Machine-learning estimates, not calculations

Task: estimate the surrogate HSE06 result for a nitrogen atom at an interstitial site beside beryllium substituting for yttrium in bixbyite Y2O3 (remark: shallow levels aren't counted).
Answer: transition level above valence band (-1/-2) 3.17 eV

Task: estimate the ML-estimated HSE06 result for a nearest-neighbor pair of a fluorine interstitial and yttrium at a gallium site in α-GaN.
Answer: energy lowering upon pairing, Y_Ga(0) + F_i(0) → Y_Ga–F_i(0) 0.71 eV

Task: estimate the ML-predicted HSE06 result for the complex formed by a Ti vacancy defect and a vanadium interstitial in rutile (titania).
Answer: complex binding energy (EF at midgap, positive = bound) 2.08 eV

Task: estimate the estimated r2SCAN result for S atom at an interstitial site carrying total charge 0 in HfO2 (polar orthorhombic).
Answer: hopping barrier for long-range diffusion 0.92 eV

Q: What does ML-predicted HSE06 give for an interstitial Be atom directly beside Au substituting for Si in silicon (remark: shallow levels aren't counted)?
A: The ε(0/-1) referenced to the valence band edge is 0.78 eV.

Q: What does estimated HSE06 give for an extra Na atom between lattice sites in the first coordination shell of the Cd-on-Zn substitution in wurtzite ZnO?
A: The binding energy (attraction positive) for Cd_Zn(0) + Na_i(+1) → Cd_Zn–Na_i(+1) is 0.11 eV.

Task: estimate the ML-estimated HSE06 result for the Sn_Si substitutional defect directly beside one B atom in place of a host Si atom in zircon-type HfSiO4.
Answer: binding energy with pair and constituents neutral 0.32 eV

Q: What does estimated HSE06 give for a complex of a Cr atom occupying a Si site and a K atom at an interstitial site in zinc-blende SiGe (an ordered alloy) (remark: shallow levels aren't counted)?
A: The thermodynamic +1/0 level above the valence band is 0.59 eV.

Q: What does ML-predicted HSE06 give for interstitial Li next to interstitial N in β-Ga2O3 (remark: shallow levels aren't counted)?
A: The +1/0 level relative to the VBM is 2.12 eV.

Q: What does ML-estimated r2SCAN give for interstitial In atoms, q = +3 in CdTe [F-43m] (zinc-blende)?
A: The migration barrier is 1.04 eV.

Q: What does estimated HSE06 give for a complex of lutetium at a lanthanum site and a Co_i interstitial in rhombohedral perovskite LaAlO3 (remark: shallow levels aren't counted)?
A: The transition level above valence band (+2/+1) is 2.58 eV.

Q: What does ML-predicted HSE06 give for La on the Al site paired with a S atom occupying an O site in θ-Al2O3 (remark: shallow levels aren't counted)?
A: The thermodynamic charge transition level (+4/+3) from the valence band is 0.38 eV.

Task: estimate the ML-predicted HSE06 result for the Be_Mo substitutional defect with substitutional Te on the S site as its nearest neighbour in molybdenite (MoS2) [P63/mmc] (remark: shallow levels aren't counted).
Answer: transition level above valence band (-2/-3) 1.14 eV

Task: estimate the ML-HSE06 result for the first-neighbour pair formed by O substituting for C and Hf occupying one C site in diamond.
Answer: charge-conserving binding energy for Hf_C(0) + O_C(-1) → Hf_C–O_C(-1) 4.48 eV

Task: estimate the surrogate HSE06 result for a nearest-neighbor pair of tellurium at an oxygen site and a boron atom occupying a magnesium site in rock-salt MgO (remark: shallow levels aren't counted).
Answer: E(+3/+1) − E_VBM 1.23 eV

Q: What does estimated HSE06 give for a complex of a vacant Si site and interstitial F in 3C-SiC [F-43m]?
A: The binding energy (attraction positive) for v_Si(-1) + F_i(+1) → v_Si–F_i(0) is 4.09 eV.

Task: estimate the ML-predicted HSE06 result for the C_Ca-Na_i complex in cubic CaF2 (remark: shallow levels aren't counted).
Answer: location of ε(-2/-3) above the valence band edge 7.65 eV

Task: estimate the ML-predicted HSE06 result for the Hf vacancy adjacent to Sb occupying one Zr site in HfZrO4 [Pc] (an ordered alloy) (remark: shallow levels aren't counted).
Answer: transition level above valence band (0/-3) 1.72 eV

Task: estimate the ML-predicted HSE06 result for the Na-on-Si substitution and the Cu_i defect on neighbouring sites in quartz (SiO2) [P3221] (remark: shallow levels aren't counted).
Answer: thermodynamic charge transition level (0/-1) from the valence band 2.73 eV

Q: What does ML-HSE06 give for a single Fe atom replacing Ti immediately neighbouring Y occupying one Ti site in tetragonal SrTiO3 [I4/mcm]?
A: The energy released by the reaction Fe_Ti(-1) + Y_Ti(-1) → Fe_Ti–Y_Ti(-2) is -0.15 eV.

Task: estimate the surrogate HSE06 result for Ca on Al's site next to interstitial Li in 2H-AlN.
Answer: binding energy when E_F lies at mid-gap 0.86 eV

Task: estimate the ML-estimated HSE06 result for the Hf_Ga-N_As pair in zinc-blende GaAs (remark: shallow levels aren't counted).
Answer: transition level above valence band (0/-1) 1.22 eV

Task: estimate the surrogate HSE06 result for Fe on the In sublattice and Na on the In sublattice on neighbouring sites in zinc-blende InP [F-43m] (remark: shallow levels aren't counted).
Answer: thermodynamic 0/-1 level above the valence band 0.24 eV

Q: What does ML-predicted HSE06 give for Mn on In's site next to Ti on In's site in bixbyite In2O3 (remark: shallow levels aren't counted)?
A: The transition level below conduction band (+3/+2) is 2.34 eV.